# Neural-network predictions for real and hypothetical materials (not simulated directly)

Compound  Space group  System  Method  Remark  Result
W(AsO3)(AsO4)  C2  neutral O vacancy, O-rich  ML-r2SCAN+U  -  formation energy E_f 1.4 eV
trigonal yttrium silver selenide YAgSe2  P-3m1  Na interstitial, in the growth limit that most favours this defect  ML-r2SCAN+rVV10 with HSE06 band edges  further charges may be stable  energy of defect formation with the Fermi level at the gap centre 1.4 eV
In0.1875Al0.8125As0.0625P0.9375–Al0.25Ga0.75As0.875P0.125 heterointerface, coherently strained to (001)-oriented GaAs  -  -  ML-HSE06 + spin-orbit coupling  this method failed a lab check  conduction band offset ΔE_c (positive if lower in In0.1875Al0.8125As0.0625P0.9375) 0.4 eV
YGa6/In2AsP(110) Schottky junction  -  -  ML-r²SCAN  -  γ_int 0.1 J/m2
LuSi on BP(110)  -  -  ML-r²SCAN  -  γ_int 0.8 J/m2
monoclinic MnH4P2O6  C2/c  -  ML-r2SCAN+U  -  bulk elastic modulus 32 GPa
bcc Cr  -  Bi as a dilute alloying solute  ML-r²SCAN  -  E_sol relative to the pure solute element 3.0 eV
orthorhombic Mo2O4(P2O7)  Pnma  Fe atom occupying a Mo lattice site  ML-r2SCAN with HSE06 band edges  further charges may be stable  ε(+/0) − E_v 1.3 eV